Estimates, from a fitted model

# ML-estimated static permittivity; ML-estimated formation enthalpy [eV/atom]; ML-estimated bulk modulus [GPa]; ML-estimated shear modulus [GPa]; ML-estimated fundamental gap [eV]
Ba3ZnP2S10Se = 9.2 -1.29 35.0 17.2 3.05
K4S2SeCl10 = 7.2 -1.23 14.7 6.8 2.55
CuClPrNb2O7 = 21.6 -2.70 87 44.1 2.01
GdAl0.6Nd0.4O3 = 19.1 -3.74 158 84 6.21
Ca6.48Ba0.52Co6O18 = 16.4 -2.10 132 59 0.80
Tl3SbSe3 = 34.2 -0.35 19.2 6.4 1.26
SrSi2(InO4)2 = 9.7 -2.74 100 45.8 4.64
Ca2SiSn4O12 = 14.8 -2.48 151 67 4.58